Estimates, from a fitted model

Columns: ML-estimated c-axis lattice constant [Angstrom]; ML-estimated Vickers hardness H_V [gigapascals]; ML-estimated thermal conductivity [W/(m K)]; ML-estimated highest phonon frequency [cm⁻¹]; ML-estimated shear modulus [GPa]
hexagonal Ge3O9SnSr (P-6c2): 8.75, 6.0, 2.79, 918, 42.0
trigonal Ti0.95Ta0.05S2 (P-3m1): 6.25, 1.63, 5.0, 378, 28.3
hexagonal Co5F3O15Sc6 (P6_3/m): 7.30, 8.6, 4.81, 743, 70
tetragonal Al4EuYb2 (P4/ncc): 9.16, 2.83, 9.4, 304, 35.4
CeMg2 (P63/mmc): 8.13, 1.80, 11.1, 245, 19.2
PrNiPO (P4/nmm): 8.74, 5.6, 4.98, 480, 47.7
tetragonal OSn2 (I4/mcm): 8.00, 2.50, 12.5, 318, 20.8
tetragonal MnMo2O8Pb (P4_32_12): 10.07, 3.78, 1.49, 906, 26.8
tetragonal LaAg0.74Au0.26Sb2 (P4/nmm): 11.58, 2.24, 18.5, 154, 33.5
hexagonal Br3F6ScSr3 (P6_3/m): 7.02, 1.77, 1.31, 459, 24.9
GdAgO2 (I41md): 16.83, 4.23, 4.34, 580, 31.0
tetragonal BeHfNi2Sb2 (I-42d): 9.09, 7.0, 4.83, 371, 68
Eu2Cu2Ge2Pb2O11 (P4/mmm): 7.75, 6.0, 3.20, 783, 43.2
hexagonal Cr0.7Mo0.3B2 (P6/mmm): 3.929, 17.7, 34.1, 928, 175
rhombohedral Ge2Fe2Te2Se2.76S0.24 (R-3m): 21.52, 2.12, 2.05, 350, 18.8
rhombohedral Fe1.906V0.0113As0.0453O3 (R-3c): 15.69, 8.2, 8.8, 666, 76
trigonal Mn0.9118Ni0.0282Ge0.85Bi1.99Te5 (P-3m1): 23.43, 0.93, 0.89, 167, 19.5
La0.89Y0.11Cu2 (P6/mmm): 5.20, 2.41, 20.6, 197, 17.9
hexagonal Ge3Ni10 (P6_3/m): 4.698, 4.13, 14.4, 289, 81
trigonal LaNaTe2 (P-3m1): 15.90, 1.26, 1.59, 152, 15.8
tetragonal Mn5Si0.07P0.93B2 (I4/mcm): 11.29, 12.5, 12.0, 656, 118
hexagonal Co2Cu3Gd (P6/mmm): 3.607, 5.0, 27.5, 290, 51
Ba0.9Sr0.1Ag2GeS4 (I-42m): 8.19, 1.91, 0.59, 399, 17.9
trigonal B2K2Pd (P-3m1): 8.81, 3.00, 8.7, 1185, 16.7